Surrogate-model predictions

Compound & Space group & System & Functional & Remark & Result \\
\hline
4H-SiC & - & (Va$_{\mathrm{C}}$–P$_{\mathrm{C}}$) defect complex & ML-predicted HSE06 & - & binding energy (P$_{\mathrm{C}}$ (q = +1) + Va$_{\mathrm{C}}$ (q = -1) -> (P$_{\mathrm{C}}$–Va$_{\mathrm{C}}$) (q = 0), positive means attraction) 1.39 eV \\
zincblende CdTe & F$\bar{4}$3m & diffusion of interstitial Sr, q = +2 & estimated r²SCAN & - & migration barrier 1.07 eV \\
zincblende ZnTe & F$\bar{4}$3m & diffusion of interstitial Mg, q = +2 & ML-predicted r²SCAN & - & migration barrier 0.85 eV \\
rhombohedral LiTaO$_3$ & R3c & diffusion of interstitial Fe, q = +1 & ML-HSE06 & - & migration barrier 1.28 eV \\
2H-AlN & - & (Mn$_{\mathrm{i}}$–Fe$_{\mathrm{Al}}$) defect complex & ML-predicted HSE06 & - & binding energy (neutral pair from neutral constituents, positive means attraction) 1.44 eV \\
zinc-blende GaAs & F-43m & Cu on Ga's site next to Nb on Ga's site & ML-predicted HSE06 & shallow levels aren't counted & (2-/-) charge transition level below the CBM 0.07 eV \\
hexagonal La$_2$O$_3$ & - & (C$_{\mathrm{i}}$–Sr$_{\mathrm{La}}$) defect complex & surrogate HSE06 & shallow levels aren't counted & (3-/-) charge transition level above the VBM 3.8 eV \\
tetragonal SrTiO$_3$ & I4/mcm & (N$_{\mathrm{O}}$–Mg$_{\mathrm{Sr}}$) defect complex & ML-estimated HSE06 & - & binding energy (Mg$_{\mathrm{Sr}}$ (q = 0) + N$_{\mathrm{O}}$ (q = +5) -> (Mg$_{\mathrm{Sr}}$–N$_{\mathrm{O}}$) (q = +5), positive means attraction) 0.85 eV \\
monoclinic ZrO$_2$ & - & (In$_{\mathrm{Zr}}$–Al$_{\mathrm{Zr}}$) defect complex & surrogate HSE06 & - & binding energy (Fermi level at the host's own trapped hole's level, positive means attraction) 1.22 eV \\
bixbyite In2O3 & Ia-3 & S on O's site next to Ti on In's site & ML-predicted HSE06 & shallow levels aren't counted & (+/3+) charge transition level above the VBM 1.35 eV \\
tungstenite (WS$_2$) & P6$_3$/mmc & (O$_{\mathrm{S}}$–Al$_{\mathrm{W}}$) defect complex & ML-estimated HSE06 & shallow levels aren't counted & (2-/-) charge transition level above the VBM 0.62 eV \\
cassiterite (SnO$_2$) & - & (Sr$_{\mathrm{Sn}}$–C$_{\mathrm{O}}$) defect complex & estimated HSE06 & - & binding energy (Fermi level at the valence band maximum, positive means attraction) 2.57 eV \\